Q: What does ML-r2SCAN give for a MgAu/a-HfO2 gate stack (remark: a learned potential made the glass)?
A: The unrelaxed work of separation is 1.9 J/m².

Task: estimate the ML-r2SCAN result for a CoRu/a-SiO2 gate stack (remark: a learned potential made the glass).
Answer: unrelaxed work of separation 0.8 J/m²

Task: estimate the ML-r2SCAN result for a crystalline W3MoN4/a-Al2O3 gate stack, with 7 O/nm² at the interface (remark: a learned potential made the glass).
Answer: unrelaxed work of separation 3.1 J/m²

Q: What does ML-r2SCAN give for a Mg3Nb/a-Al2O3 gate stack (remark: a learned potential made the glass)?
A: The unrelaxed work of separation is 1.6 J/m².

Q: What does ML-r2SCAN give for an AlTi/a-HfO2 gate stack, with 7 O/nm² at the interface (remark: a learned potential made the glass)?
A: The unrelaxed work of separation is 3.2 J/m².

Task: estimate the ML-r2SCAN result for a crystalline HfNbC2/a-Al2O3 gate stack (remark: a learned potential made the glass).
Answer: unrelaxed work of separation 1.4 J/m²

Q: What does ML-r2SCAN give for a crystalline OsBa/a-HfO2 gate stack, with 2 O/nm² at the interface (remark: a learned potential made the glass)?
A: The unrelaxed work of separation is 2.5 J/m².

Task: estimate the ML-r2SCAN result for Ti3Pb on amorphous SiO2 (remark: a learned potential made the glass).
Answer: unrelaxed work of separation 0.7 J/m²